compound, space group, system, functional, remark, result
Zn5ScN4(011) slab, "Pmmm, #47", -, ML-r2SCAN, -, surface energy 0.87 J/m^2
Ga5Rh11(110) slab, "Pm-3m, #221", -, ML-r2SCAN, -, E_ad of S using r²SCAN -2.20 eV
InCl3 (indium(III) chloride), "Cm, #8", -, "ML-HSE06, on the structure from r2SCAN+rVV10", -, high-frequency dielectric constant (HSE06) 3.18
Ga2CuRu9, "P4/mmm, #123", -, ML-r2SCAN, -, estimated E_gap 0.00 eV
Ga4GeP3, "P-43m, #215", -, ML-r2SCAN, -, rigidity modulus 34.4 GPa
ZnAlSbTe, R3m, Li on Zn's site, ML-r2SCAN+rVV10 with HSE06 band edges, further charges may be stable, (1-/0) defect level above the top of the valence band 0.04 eV
alpha-chromium metal, -, single sulfur impurity atom, ML-r2SCAN, -, ΔH_sol (elemental solute reference) 1.29 eV
H7C9NO2, "P21/c, #14", -, ML-r2SCAN+rVV10, -, rigidity modulus 6.2 GPa
Ti5B3PC3, "P-6m2, #187", -, ML-r2SCAN, -, incompressibility 242 GPa
SnOTe, "Pnma, #62", -, ML-HSE06, -, estimated E_gap 0.10 eV
LaC2–Ge(110) interface, -, -, ML-r2SCAN, -, specific interfacial energy -0.19 J/m^2
FeRh(111) (Pm-3m)/MgO(100) (Fm-3m), -, -, ML-r2SCAN+rVV10, this method failed a lab check, work of separation 1.34 J/m^2
junction between KTaO3 and NaSbO3 grown on LaScO3(001), -, -, an ML model of a dielectric-dependent hybrid with spin–orbit coupling, this method failed a lab check, CBO (NaSbO3 − KTaO3) -1.35 eV
S in Ir at 450 K, -, -, ML-r2SCAN, -, Gibbs free energy of grain boundary segregation -1.92 eV
junction between Ge and SiGe (Ge content 3.125%) grown on AlAs0.25P0.75(001), -, -, ML-HSE06 with spin–orbit coupling, this method failed a lab check, VBO (Ge − Si0.96875Ge0.03125) 0.91 eV
Ag3GdLiNa2Br9, "P-1, #2", -, ML-r2SCAN+rVV10, -, rigidity modulus 9.0 GPa
NdS(100) (Fm-3m)/MoO3(100) (Pnma) interface, -, -, ML-r2SCAN+rVV10 with HSE06 band edges, this method failed a lab check; 4f levels left out, n-type Schottky barrier height 0.19 eV
VNbSrO6, "C2, #5", "silicon atom occupying a strontium lattice site, under the most favorable growth conditions for the defect", ML-r2SCAN with HSE06 band edges, further charges may be stable, midgap formation energy 1.31 eV
CdS0.4375Se0.3125Te0.25/InAs on ZnTe(001), -, -, ML-HSE06 with spin–orbit coupling, this method failed a lab check, VBO (CdS0.4375Se0.3125Te0.25 − InAs) -0.58 eV
Cu3Au(111)/PbO(001) stack, -, -, ML-r2SCAN+rVV10, this method failed a lab check, work of separation 0.70 J/m^2
junction between Ba0.5Pb0.5TiO3 and PbTiO3 grown on LaInO3(001), -, -, an ML model of a dielectric-dependent hybrid with spin–orbit coupling, this method failed a lab check, VBO (Ba0.5Pb0.5TiO3 − PbTiO3) -0.29 eV
F-43m CuBr(110) on Fd-3m Si(111), -, -, ML-r2SCAN+rVV10 with HSE06 band edges, -, VBO (CuBr − Si) -0.64 eV
NbCo4Al, F-43m, -, ML-r2SCAN, -, incompressibility 194 GPa
Ir2Ag3Ba6O12, "Pbcn, #60", oxygen vacancy, ML-DD-RSH-CAM, further charges may be stable, (1-/0) defect level above the top of the valence band 1.79 eV
Ta2InN2, "P21/c, #14", -, ML-r2SCAN, -, ΔH_f -0.93 eV/atom
AlIr2Tb2(001) slab, "C2/c, #15", -, ML-r2SCAN, -, surface energy 1.55 J/m^2
Nb4BaO9(100) slab, "P2/c, #13", -, ML-r2SCAN+U, -, surface energy 0.89 J/m^2
Sr6CdZrB6O18, "R-3, #148", -, ML-r2SCAN, -, incompressibility 81 GPa
Au7PtSn3MgLa5, "P63/mcm, #193", -, ML-r2SCAN, -, ω_p 2.62 eV
amorphous Al52Y48 oxynitride with 25% N, -, -, ML-r2SCAN, a learned potential made the glass, static dielectric constant 14.5
Ta4InTe8, "P63/mmc, #194", -, ML-HSE06, -, estimated E_gap 0.00 eV
Ni8ZrHf3Te4O12, "Pnma, #62", -, ML-r2SCAN+U, -, rigidity modulus 51 GPa